- amorphous Si77La18Y5 oxynitride with 11% N: ML-r2SCAN meta-GGA (remark: a learned potential made the glass) energy of formation -2.9 eV/atom
- amorphous S84Sr16 oxide: ML-r2SCAN meta-GGA (remark: a learned potential made the glass) energy of formation -2.2 eV/atom
- amorphous Ge8Si4Te67Se21: ML-r2SCAN+D3 (remark: a learned potential made the glass) energy of formation 0.0 eV/atom
- S60Ge15Si13As7Se5 glass: ML-r2SCAN+D3 (remark: a learned potential made the glass) energy of formation -0.4 eV/atom
- Se55As40Sb5 glass: ML-r2SCAN+D3 (remark: a learned potential made the glass) energy of formation 0.0 eV/atom
- As45Se44Ge11 glass: ML-r2SCAN+D3 (remark: a learned potential made the glass) energy of formation 0.0 eV/atom
- amorphous Ge50Sb12Se38: ML-r2SCAN+D3 (remark: a learned potential made the glass) energy of formation -0.1 eV/atom
- Si0.79Al0.21O0.95N0.63 glass: ML-r2SCAN meta-GGA (remark: a learned potential made the glass) energy of formation -2.1 eV/atom
- amorphous Sc58S42 oxide: ML-r2SCAN meta-GGA (remark: a learned potential made the glass) energy of formation -3.0 eV/atom
- Si0.81Y0.15La0.04O1.05N0.57 glass: ML-r2SCAN meta-GGA (remark: a learned potential made the glass) energy of formation -2.3 eV/atom
- Al0.91Sc0.09O1.5 glass: ML-r2SCAN meta-GGA (remark: a learned potential made the glass) energy of formation -3.2 eV/atom
- amorphous Si61La26Al13 oxynitride with 36% N: ML-r2SCAN meta-GGA (remark: a learned potential made the glass) energy of formation -2.5 eV/atom
- amorphous As34Ga13Si11S31Se11: ML-r2SCAN+D3 (remark: a learned potential made the glass) energy of formation -0.3 eV/atom
- S68Te18Ge14 glass: ML-r2SCAN+D3 (remark: a learned potential made the glass) energy of formation 0.0 eV/atom
- Si0.57Sr0.25La0.18O0.92N0.49 glass: ML-r2SCAN meta-GGA (remark: a learned potential made the glass) energy of formation -2.5 eV/atom
- Si0.75Ta0.25O1.47N0.44 glass: ML-r2SCAN meta-GGA (remark: a learned potential made the glass) energy of formation -2.4 eV/atom